ML estimates for possibly hypothetical materials

With ML-r2SCAN+rVV10 with HSE06 band edges, we obtain for a Zn (0001) contact to monolayer WSSe (Se side down) (remark: this method failed a lab check) a φBn of 0.8 eV.
With ML-r2SCAN+rVV10, we obtain for SrTeO4 in Cm a formation energy from the elements of -1.9 eV per atom.